NaBeP (#43), temp. 300 K / ML-DFT (r2SCAN) / lattice thermal conductivity without isotope scattering: 5.2 W m⁻¹ K⁻¹